Estimates from a network trained on simulations for known or invented materials (not first-principles results)

crystal  symmetry  functional  vibrational contribution to the free energy at 1000 K [meV atom⁻¹]
ZrU2Te5  No. 62  ML-r²SCAN  -518
Eu2Ni2ZrS5  C2/m  ML-r²SCAN  -375
Ti3Zn  No. 136  ML-r²SCAN  -352
K2TeO3  P21/c  ML-r²SCAN  -349
Zr5B4  No. 166  ML-r²SCAN  -240
KAuF4  C2/c  ML-r2SCAN+U  -352
LiCoF4  Cmc21  ML-r²SCAN  -248
Cu2HgSbTe3S  Cm  ML-r2SCAN+rVV10  -507